amorphous Ta57La26Si17 oxide / ML-r²SCAN+rVV10 (remark: a learned potential made the glass) / ρ 6.6 g/cm³
amorphous Ta67Ti27Si6 oxide / ML-r²SCAN+rVV10 (remark: a learned potential made the glass) / ρ 6.5 g/cm³
amorphous WO3–Al2O3–HfO2 (49.4 mol% WO3, 17.6 mol% Al2O3, 32.9 mol% HfO2) / ML-r²SCAN+rVV10 (remark: a learned potential made the glass) / ρ 6.0 g/cm³
amorphous Si0.63B0.25Sr0.12O1.5N0.17 / ML-r²SCAN+rVV10 (remark: a learned potential made the glass) / ρ 2.5 g/cm³